Learned estimates of DFT results for materials that may not exist

When SrCoS2O8 (P-1) is calculated with ML-r²SCAN+U, the logarithmic derivative of the magnetic moment with respect to volume is 0.0.
We ran ML-hybrid DFT (HSE06) on Sm2K4Te2O11 (Pnma) and found that its refractive index (RI) is 1.8.